Rough figures, taken from calculations and perturbed at random

approximate HSE06 predicts that C on the O site paired with Ga at an Al site in alpha-Al2O3 in R-3c has a thermodynamic charge transition level (+2/0) from the valence band of 2.67 eV.

approximate HSE06 gives N on the O site paired with a O vacancy carrying total charge +1 in monoclinic HfO2 a migration barrier (along [1 -1 0]) of 2.14 eV.

approximate HSE06 predicts that a complex of As in place of one Si atom and a vacancy on the C site in 4H-SiC in P63mc has a +1/0 transition level relative to the CBM (downward) of 1.08 eV.

approximate HSE06 gives a vacant N site next to a H interstitial in wurtzite AlN (remark: the atom fills the vacancy) a pair binding energy at total charge +2 of 1.43 eV.

approximate HSE06 gives C on Ga's site next to F on N's site in α-GaN a binding energy in the neutral charge state of 1.3 eV.